Machine-learning estimates, not calculations

Crystal  Method  Remark  Work of separation [J/m²]
Pm-3m CuAu3(110) on Pnma LaFeO3(110)  surrogate r2SCAN+rVV10  this method failed a lab check: work of separation  1.26
orthorhombic Ru2Si(010) deposited on cubic Co2MnSn(110)  surrogate r2SCAN+rVV10  -  4.22
cubic Rb3AuO(100) deposited on tetragonal BaWO4(001)  surrogate r2SCAN+rVV10  -  0.6
I4/mcm Zr2Ni(110) on Pn-3m Cu2O(111)  surrogate r2SCAN+rVV10  this method failed a lab check: work of separation  4.02